ML estimates for materials that may not exist (not first-principles results):

HgK₂SiSe₄ in P6₃/mmc (for T = 300 K) was studied in ML-r²SCAN+rVV10, where its four phonon percent of heat carrying phonons scattering equals 21. Within ML-r2SCAN meta-GGA, Mn2AlGaIr2Se2S5 in Cm (at 300 K) is found to have a four phonon percent of heat carrying phonons scattering of 5.6. CaAs in P-62m (at 300 K) was studied in ML-r2SCAN meta-GGA, where its four phonon percent of heat carrying phonons scattering equals 4.6. Within ML-r2SCAN meta-GGA, CaGa₂O₄ (monocalcium gallate) in C2 (for T = 300 K) is found to have a four phonon percent of heat carrying phonons scattering of 15. FrBa2Zn2F9 in P-1 (at 300 K) was studied in ML-r2SCAN meta-GGA, where its four phonon percent of heat carrying phonons scattering equals 14. TiSc₂K₃Te₆ in Ima2 (for T = 300 K) was studied in ML-r²SCAN+rVV10, where its four phonon percent of heat carrying phonons scattering equals 10. CuTiO₃ (copper(II) titanate) in P1̄ (for T = 300 K) was studied in ML-r2SCAN meta-GGA, where its four phonon percent of heat carrying phonons scattering equals 7. Hg₂Cu₂Cl₂O₉ in P2₁/c (for T = 300 K) was studied in ML-r²SCAN+rVV10, where its four phonon percent of heat carrying phonons scattering equals 22. Within ML-r2SCAN meta-GGA, SrSbO₂Br in Cmcm (for T = 300 K) is found to have a four phonon percent of heat carrying phonons scattering of 11. Within ML-r2SCAN meta-GGA, CdSiN2 in R-3m (at 300 K) is found to have a four phonon percent of heat carrying phonons scattering of 6. Within ML-r2SCAN meta-GGA, InPd₂Ti₂Sb in I4̄2d (for T = 300 K) is found to have a four phonon percent of heat carrying phonons scattering of 4.2. CoAgF₃ in P2₁/m (for T = 300 K) was studied in ML-r2SCAN meta-GGA, where its four phonon percent of heat carrying phonons scattering equals 21. La₆BaS₁₄ in Cmcm (for T = 300 K) was studied in ML-r²SCAN+rVV10, where its four phonon percent of heat carrying phonons scattering equals 7. Within ML-r²SCAN+rVV10, NbOBr₂ (niobium oxydibromide) in C2 (for T = 300 K) is found to have a four phonon percent of heat carrying phonons scattering of 13. SnAg₅YTe₅ in R3m (for T = 300 K) was studied in ML-r²SCAN+rVV10, where its four phonon percent of heat carrying phonons scattering equals 25. CuZnAuI4 in I-4 (at 300 K) was studied in ML-r²SCAN+rVV10, where its four phonon percent of heat carrying phonons scattering equals 27.